Please note that all values here are machine-learned estimates of the indicated method's results, not actual calculations or measurements. Some random noise has been added.

Estimated HSE06 puts the neutral-pair binding energy for one Zn atom in place of a host Si atom immediately neighbouring a single Nb atom replacing Si in silicon at 1.3 eV.
The estimated r2SCAN+rVV10 result for the relaxed work of separation of an interface holding Si at 0.57 monolayer coverage between W(110) and wurtzite-type ZnO(10-10) (remark: this method failed a lab check: a work of adhesion's change between two substrates) is 1.9 J/m².
When Pt(001) in contact with SrF2(111) (fluorite structure) across an interface containing 1.00 ML of B (remark: this method failed a lab check: a work of adhesion's change between two substrates) is treated with estimated r2SCAN+rVV10, the relaxed adhesion energy (work per area to split the interface, minimized over which surface keeps the impurity) is 0.6 J/m².
According to estimated HSE06, the interstitial detachment energy (cost of moving the added interstitial far from the cluster, all species neutral) for the Mg2V cluster in Si (Fd-3m) with Sc at an interstitial site attached equals 2.87 eV.
Applied to Ag on the Al sublattice and a single H interstitial on neighbouring sites in AlAs, estimated HSE06 gives the pair dissociation energy (energy needed to split the neutral pair into isolated neutral defects) as 2.21 eV.
Applied to the W_i defect in the first coordination shell of a single Zn interstitial in SiGe, estimated HSE06 gives the neutral complex binding energy as 1.2 eV.
Estimated complex binding energy (sum of the two neutral formation energies minus that of the neutral pair) for a single Ca atom replacing Al with Sb substituting for N as its nearest neighbour in AlN (estimated HSE06): 0.5 eV.
